Estimates from a network trained on simulations (not calculations).

Task: estimate the ML-r2SCAN+rVV10 with HSE06 band edges result for 1L-ZrSe3 on a TiTe2 electrode (remark: this method failed a lab check).
Answer: n-SBH 0.46 eV

Q: What does ML-r2SCAN+rVV10 with HSE06 band edges give for monolayer antimonene on Ni(100) (remark: this method failed a lab check)?
A: The n-SBH is 0.94 eV.